These calculated values have been blurred a little, so none is exact.

Note that the approximate HSE migration barrier (along [0 0 1]) for Pd$_{i}$ migration in polar orthorhombic HfO$_{2}$ (Pca2$_{1}$, neutral) is about 0.76 eV.
As for a chlorine–scandium defect pair (Cl$_{O}$–Sc$_{Zr}$) in monoclinic ZrO$_{2}$ (P2$_{1}$/c), the metastable transition level above valence band (+1/0) with approximate HSE comes out at about 0.54 eV.
According to approximate r²SCAN+rVV10 with HSE06 band edges, the valence offset (film less substrate) for SrY$_{2}$O$_{4}$(100) deposited on CaGeN$_{2}$(110) equals about -1.52 eV.
The short answer is that the approximate HSE binding energy (positive if they attract) (Ta_Zr(+1) + O_i(0) → Ta_Zr–O_i(+1)) for Ta on Zr's site next to interstitial O in monoclinic ZrO2 (P21/c) (remark: Ta_Zr–O_i(+1) is lower with its parts further apart) is -0.48 eV.
Within approximate r²SCAN+rVV10 with HSE06 band edges, the electron barrier from the lower sheet into the upper for a vertical In2Se3-oct/SbI$_{3}$ heterostructure of monolayers comes to -1.11 eV.
As for an aluminum–aluminum defect pair (Al$_{C}$–Al$_{C}$) in C (Fd$\bar{3}$m), the transition level below conduction band (+1/0) with approximate HSE comes out at about 4.83 eV.
Within the approximate PBE0 approximation, the transition level above valence band (0/-3) for a phosphorus–vacancy defect pair (P$_{Si}$–V$_{Si}$) in zircon-type HfSiO$_{4}$ (remark: P_Si–v_Si(-3) may not be converged; P_Si–v_Si can rearrange into a lower defect) takes the value about 2.94 eV.
Method: approximate HSE; property: transition level above valence band (+2/+1); structure: an yttrium–vacancy defect pair (Y$_{Ca}$–V$_{F}$) in CaF$_{2}$ (Fm$\bar{3}$m); value: about 7.37 eV.
For the B-doped a-Ti$_{0.33}$Si$_{0.67}$/Si contact (sample 4, dopant on Si site 4 in plane 5, with 4 Si neighbors), the approximate HSE06+SOC shift of the electron barrier is about 1.4 eV.
Evaluating the valence offset (film less substrate) for Ba$_{3}$V$_{2}$O$_{8}$(01$\bar{1}$5) deposited on GeS(100) with approximate r²SCAN+rVV10 with HSE06 band edges gives about -2.64 eV.
Within approximate r²SCAN+rVV10 with HSE06 band edges, the hole barrier from the lower sheet into the upper for HfSe3 on PtSe2 (remark: this method failed a lab check: barrier for holes) comes to about 0.17 eV.
The table lists the approximate r²SCAN+rVV10 with HSE06 band edges hole barrier from the lower sheet into the upper for a vertical AlOCl/InOBr heterostructure of monolayers (remark: this method failed a lab check: barrier for holes) as 1.01 eV.
If approximate HSE is used for Mo$_{i}$ migration in bixbyite Y$_{2}$O$_{3}$ (Ia$\bar{3}$, +2 charge state, unpaired electrons: 2) (remark: If the spin changes on the way, to 4 unpaired electrons, the barrier in r2SCAN could be as low as 2.21 eV; If the spin changes on the way, to 4 unpaired electrons, the barrier in HSE06 could be as low as 2.28 eV), the resulting migration barrier (in all three dimensions) is about 2.75 eV.
